ML estimates (not first-principles results).

ML-r²SCAN+rVV10 gives BL Cr3S4 (remark: this method failed a lab check) a work of separation W_sep of 0.366 J/m2. ML-r²SCAN+rVV10 predicts that BL Zr2CSe2 (remark: this method failed a lab check) has a work of separation W_sep of 0.336 J/m2. ML-r²SCAN+rVV10 gives BL AgBiP2Se6 (remark: this method failed a lab check) a work of separation W_sep of 0.262 J/m2. ML-r²SCAN+rVV10 predicts that BL TaTe4Cl (remark: this method failed a lab check) has a work of separation W_sep of 0.308 J/m2. ML-r²SCAN+rVV10 gives BL NbNi2Te3 (remark: this method failed a lab check) a work of separation W_sep of 0.357 J/m2. ML-r²SCAN+rVV10 gives bilayer RbIO3 (remark: this method failed a lab check) a work of separation W_sep of 0.461 J/m2. ML-r²SCAN+rVV10 gives BL CuGaSb2Se6 (remark: this method failed a lab check) a work of separation W_sep of 0.327 J/m2. ML-r²SCAN+rVV10 predicts that BL In2Se5 (remark: this method failed a lab check) has a work of separation W_sep of 0.317 J/m2.